ML estimates for known or invented materials

compound & space group & theory & compression modulus [GPa] \\
\hline
K2Pt2Ge & C2221 & ML-r2SCAN & 49.3 \\